Estimates, from a fitted model

Columns: ML-estimated a-axis lattice constant [Angstrom]; ML-estimated melting point [K]; ML-estimated highest phonon frequency [cm⁻¹]
YFeSi2Ni0.9Pt0.1 (I4/mmm) is 3.976, 1676, 401
ZrB2Rh3 (P6/mmm) is 5.172, 2275, 595
Ni0.79V0.21 (Fm-3m, #225) is 4.905, 1511, 269
Zn0.73Cu0.27CrFeO4 (Fd-3m) is 8.52, 1745, 691
HfCu4Pd (F-43m, #216) is 7.16, 1463, 334
CoNi2O (Pm-3m, #221) is 3.264, 1461, 393
SrFe2As0.7P1.3 (I4/mmm, #139) is 3.881, 1618, 372
NaIH4 (I4/mcm) is 6.46, 445, 1983
YMg0.01Zn0.99As (F-43m, #216) is 5.272, 1832, 236
CeGa3Pt (I4mm, #107) is 4.273, 1438, 237
NdFeSeS6 (P-3, #147) is 8.00, 997, 436
SrBa2P2O8 (R-3m, #166) is 5.662, 1804, 1063
ErAg3Ge7 (R-3c) is 8.75, 934, 243
MgCo3N (Pm-3m) is 3.743, 1427, 588
GdW2 (I41/amd, #141) is 7.30, 2391, 233
RuAlGe (P4/nmm) is 4.016, 1572, 401